Task: estimate the ML-r2SCAN+rVV10 result for Ba3Sr6Ca3As4N8 [P-62m].
Answer: transverse sound speed 2.67 km/s

Q: What does ML-r²SCAN give for CrY2N2 [I4/mmm]?
A: The size of the spin polarisation at Fermi level is 0.2 %.

Task: estimate the ML-r2SCAN+rVV10 result for NiAl(110) on Sc₂Si₂O₇(110) (remark: this method failed a lab check).
Answer: work of adhesion (at most twice the metal's surface energy) 0.70 J/m²

Q: What does ML-r2SCAN+rVV10 give for C₅H₅NiIN₃O₂ [No. 14]?
A: The electron density of states mass is 8.8 m_e.

Task: estimate the ML-r2SCANh result for Hg₂Ti₃O₈ [No. 186].
Answer: estimated least direct gap 2.99 eV

Q: What does ML-r²SCAN give for Ru₆CuSb [No. 123]?
A: The states at Fermi level is 0.89 per eV per atom.

Q: What does ML-r²SCAN give for Sc₂Co₂As₂C [No. 12]?
A: The elastic constant (C11) is 206 GPa.

Task: estimate the ML-r²SCAN result for Ge(SeO₄)F [No. 12].
Answer: distance to the next conduction band 1.01 eV